Machine-learning estimates, not calculations

formula & symmetry & case & theory & remark & result \\
\hline
diamond cubic silicon & - & Au–Sn complex (Au$_{Si}$–Sn$_{Si}$) & estimated hybrid DFT (HSE06) & shallow levels aren't counted & acceptor level (0/-) below E$_c$ 0.47 eV \\
sinoite (disilicon dinitride oxide) & - & Mn–Ti complex (Mn$_{Si}$–Ti$_{Si}$) & ML-hybrid DFT (HSE06) & shallow levels aren't counted & double acceptor level (-/2-) below E$_c$ 2.48 eV \\
monoclinic gallium(III) oxide & - & Ag–Fe complex (Ag$_{Ga}$–Fe$_{i}$) & surrogate hybrid DFT (HSE06) & shallow levels aren't counted & acceptor level (0/-) below E$_c$ 1.06 eV \\
InGaZnO4 & P2/m & Na on Ga's site next to P on In's site, an ordered alloy & estimated hybrid DFT (HSE06) & shallow levels aren't counted & double donor level (2+/+) below E$_c$ 2.67 eV \\
α-aluminum oxide & #167 & Nb–Mn complex (Nb$_{Al}$–Mn$_{i}$) & surrogate hybrid DFT (HSE06) & shallow levels aren't counted & double acceptor level (-/2-) below E$_c$ 0.56 eV \\
w-aluminum nitride & - & Li–P complex (Li$_{Al}$–P$_{Al}$) & ML-hybrid DFT (HSE06) & shallow levels aren't counted & transition level (0/2-) below E$_c$ 0.72 eV \\
carbon (C) & #227 & Sr–Cu complex (Sr$_{C}$–Cu$_{i}$) & ML-hybrid DFT (HSE06) & shallow levels aren't counted & acceptor level (0/-) below E$_c$ 2.88 eV \\
α-beryllia & - & Br–Ta complex (Br$_{O}$–Ta$_{Be}$) & ML-predicted hybrid DFT (HSE06) & shallow levels aren't counted & triple donor level (3+/2+) below E$_c$ 6.34 eV \\
hexagonal La2O3 & P-3m1 & Zr on La's site next to interstitial H & estimated hybrid DFT (HSE06) & shallow levels aren't counted & acceptor level (0/-) below E$_c$ 0.34 eV \\
tetragonal germania & - & Na–P complex (Na$_{Ge}$–P$_{O}$) & surrogate hybrid DFT (HSE06) & shallow levels aren't counted & transition level (0/2-) below E$_c$ 1.01 eV \\
alpha-quartz silicon dioxide & - & Y–H complex (Y$_{Si}$–H$_{i}$) & surrogate hybrid DFT (HSE06) & shallow levels aren't counted & double donor level (2+/+) below E$_c$ 7.57 eV \\
zinc-blende ZnSe & - & Cu–N complex (Cu$_{Zn}$–N$_{Se}$) & ML-hybrid DFT (HSE06) & shallow levels aren't counted & acceptor level (0/-) below E$_c$ 1.9 eV \\
monoclinic ZrO2 & P21/c & Ca on Zr's site next to interstitial Na & ML-estimated hybrid DFT (HSE06) & shallow levels aren't counted & transition level (+/-) below E$_c$ 4.13 eV \\
2H-tungsten disulphide & #194 & Re–vacancy complex (Re$_{W}$–v$_{W}$) & surrogate hybrid DFT (HSE06) & shallow levels aren't counted & acceptor level (0/-) below E$_c$ 1.24 eV \\
cubic scandia & #206 & Al–In complex (Al$_{Sc}$–In$_{Sc}$) & ML-estimated hybrid DFT (HSE06) & shallow levels aren't counted & donor ionization energy (+/0) 5.18 eV \\
m-hafnia & - & Co–N complex (Co$_{i}$–N$_{i}$) & estimated hybrid DFT (HSE06) & shallow levels aren't counted & acceptor level (0/-) below E$_c$ 2.19 eV \\